Estimates, from a fitted model

Columns: ML-estimated melting point [kelvins]; ML-estimated elastic modulus E [GPa]; ML-estimated highest phonon frequency [cm⁻¹]; ML-estimated bulk modulus B [gigapascals]
Cd0.967Ga0.0209Sc0.0011Cr2Se4, 1462, 70, 290, 80
Al3Os (P42/mnm), 1744, 207, 450, 135
NdLa, 1228, 40.1, 110, 30.6
manganese tribromide (R-3, #148), 680, 23.1, 230, 16.6
Ag2HgSnS4, 1104, 39.6, 350, 49.3
SrEu2H6, 1128, 65, 1300, 37.3
SeW2, 2009, 118, 260, 96
PBe2, 1675, 181, 660, 97
BrCl5 (Cmc21, #36), 186, 10.4, 490, 6.7
Gd2KI7, 866, 16.9, 160, 13.6
PbCdF4, 1075, 68, 350, 73
Ce3O4, 2489, 136, 400, 109
BaGa2SiSe6, 1228, 53, 450, 39.5
Zn3Ti2, 1327, 149, 270, 108
ScCr2, 1735, 125, 340, 129
AlEr2, 1342, 83, 240, 62
BiLiSe2, 1120, 52, 220, 40.4
Nd3Mn2, 995, 38.4, 180, 40.0
LuNi0.9Sc0.1C2, 1919, 240, 1100, 172
N5Pt2, 1008, 197, 1400, 152
Fe2Lu3, 1268, 75, 220, 71
Gd4GeS2Cl12, 919, 39.7, 380, 36.3
NdSb3 (Pm-3m, #221), 1268, 69, 150, 55
Tl3Sb2I9, 641, 19.3, 150, 15.0